crystal	symmetry	case	method	remark	result
orthorhombic La$_6$AgSi$_2$	Immm	-	ML-DFT (r2SCAN)	-	plasma frequency 1.44 eV
rhombohedral Hg$_3$Ru$_2$S$_9$ (11$\bar{2}$3)	R$\bar{3}$c	-	ML-DFT (r2SCAN)	-	work function 5.34 eV
monoclinic BaPd$_2$F$_6$	C2/c	-	ML-r2SCAN+rVV10	-	mean electron mass 5.6 electron masses
orthorhombic NaY$_6$Co$_{16}$WAu$_5$	Pmm2	-	ML-DFT (r2SCAN)	-	predicted band gap 0.00 eV
trigonal ReSi$_2$O$_6$	P$\bar{3}$1m	$\mathrm{Mo_{Re}}$ center	ML-r2SCAN with HSE06 band edges	further charges may be stable	transition level above valence band (+1/0) 0.68 eV
Zr3SiTc3SbP	Pmc21	-	ML-DFT (r2SCAN)	-	energy of formation -0.87 eV per atom
Ti3V2SiMo2O19	Pm	-	ML-hybrid DFT (HSE06)	-	predicted band gap 3.06 eV
SrAgScF6	P312	-	ML-DFT (r2SCAN)	-	hole mass 25.5 m_e